# Learned estimates of DFT results (not first-principles results)

[ML-HSE06 with spin-orbit coupling] ZrSn2O6 (P42/mnm): predicted band gap = 3.9 eV
[ML-RPBE] (10-10) 6H-perovskite Ba3NiRu2O9 surface: adsorption energy of H by RPBE = -0.8 eV
[ML-r2SCAN+rVV10] Bi-II, dilute Ge impurity: heat of solution from its element = 0.5 eV
[ML-r2SCAN] (001) RuAuAl4 surface (No. 123): work function = 4.3 eV
[ML-r2SCAN+rVV10 with HSE06 band edges] polar orthorhombic ZrO2(100) grown on AgBr(100): valence offset (film less substrate) = -2.2 eV
[ML-r2SCAN] Ba2SbAt (No. 166): static dielectric constant = 14
[ML-r2SCAN] Ac8IrPd2 (Cm): plasma frequency = 1.9 eV
[ML-HSEsol] Rb2SiI2Cl4 (No. 15): static dielectric constant = 6.1